# Learned estimates of DFT results (not first-principles results)

We ran ML-r²SCAN+rVV10 on Rb2TiTeO6 in R3 and found that its me* is 1.02 mₑ.